Surrogate-model predictions

crystal; method; remark; work of separation [J/m^2]
Pmmm KAuO2(001) on P21/c Ca3WO6(010); estimated r²SCAN+rVV10; -; 0.33
monoclinic ScTaO4(110)/monoclinic ScNbO4(110) stack; estimated r²SCAN+rVV10; -; 1.96
Pm-3m NiAl(111) on P63/mmc Zn(0001); estimated r²SCAN+rVV10; -; 2.97
hexagonal Ru(0001)/orthorhombic SrCaGe(001) stack; estimated r²SCAN+rVV10; this method failed a lab check: work of separation; 2.25
tetragonal CoPt(100)/cubic ScS(100) stack; estimated r²SCAN+rVV10; -; 3.01
CsCl-type TbZn(110)/monoclinic CoGe(110) stack; estimated r²SCAN+rVV10; -; 3
cubic YZn(110)/α2-Ti3Al(10-10) stack; estimated r²SCAN+rVV10; -; 2.95
Fm-3m HgPo(100) on I4/mmm K2HgO2(001); estimated r²SCAN+rVV10; this method failed a lab check: work of separation; 0.45
413 MAX phase AlTi4N3(0001)/cubic Co2MnSi(111) stack; estimated r²SCAN+rVV10; -; 4.92
rhombohedral NiS(11-20)/monoclinic Ni5Ge3(110) stack; estimated r²SCAN+rVV10; -; 2.08
Al-terminated Nb2AlC(0001) (211 MAX structure)/Al(111) interface; estimated r²SCAN+rVV10; this method has passed no lab check, and failed one on pairs that react; 2.38
Pm-3m Ba3SnO(110) on F-43m SiGe(110); estimated r²SCAN+rVV10; this method failed a lab check: work of separation; 1.49
I4/mmm TiGa3(112) on Fm-3m ZrB12(110); estimated r²SCAN+rVV10; -; 3.08
pyrite-type PdAs2(111)/tetragonal LaOF(101) stack; estimated r²SCAN+rVV10; this method failed a lab check: work of separation; 1.06
orthorhombic SiS2(110)/tetragonal Sr3Ti2O7(001) stack; estimated r²SCAN+rVV10; -; 0.25
trigonal TiTe2(0001)/delafossite PtCoO2(01-12) stack; estimated r²SCAN+rVV10; -; 0.67